Values estimated by a neural network for real and hypothetical materials (not first-principles results):

AuBr₅Y₄ [C2/m], neutral V_{Br} by ML-r2SCAN+rVV10 => change of the net moment by a vacancy 0.074 μB